Formula & Method & Remark & Electron barrier from the first layer into the second [eV] \\
\hline
In$_{0.25}$Ga$_{0.75}$As$_{0.25}$Sb$_{0.75}$/Al$_{0.125}$Ga$_{0.875}$As$_{0.8125}$Sb$_{0.1875}$ heterojunction, (110) orientation, at the in-plane lattice constant of GaAs & ML-HSE06 + SOC & this method failed a lab check & 0.3 \\
In0.75Ga0.25P/In0.125Al0.875P on GaAs(001) & ML-HSE06 + SOC & this method failed a lab check & -0.1 \\
Hg$_{0.625}$Zn$_{0.375}$S$_{0.1875}$Se$_{0.8125}$/Cd$_{0.625}$Mg$_{0.375}$S$_{0.25}$Se$_{0.1875}$Te$_{0.5625}$ heterojunction, (001) orientation, at the in-plane lattice constant of In$_{0.5625}$Al$_{0.4375}$As & ML-HSE06 + SOC & this method failed a lab check & 1.2 \\
GaP/In$_{0.4375}$Al$_{0.4375}$Ga$_{0.125}$P heterojunction, (110) orientation, at the in-plane lattice constant of GaAs & ML-HSE06 + SOC & this method failed a lab check & 0.0 \\
In$_{x}$Ga$_{1-x}$Sb (x = 0.3125)/In$_{0.25}$Al$_{0.0625}$Ga$_{0.6875}$As heterojunction, (110) orientation, at the in-plane lattice constant of In$_{0.0625}$Ga$_{0.9375}$Sb & ML-HSE06 + SOC & this method failed a lab check & -0.9 \\
GaAs$_{1-x}$Sb$_{x}$ (x = 0.75)/InP heterojunction, (001) orientation, at the in-plane lattice constant of In$_{0.5}$Al$_{0.5}$P & ML-HSE06 + SOC & this method failed a lab check & -0.3 \\
Si$_{1-x}$Ge$_{x}$ (x = 0.125)/Si$_{1-x}$Ge$_{x}$ (x = 0.375) heterojunction, (001) orientation, at the in-plane lattice constant of Si$_{0.25}$Ge$_{0.75}$ & ML-HSE06 + SOC & this method failed a lab check & 0.2 \\
In0.1875Al0.125Ga0.6875As/GaAs0.75Sb0.25 on GaAs(110) & ML-HSE06 + SOC & this method failed a lab check & 0.1 \\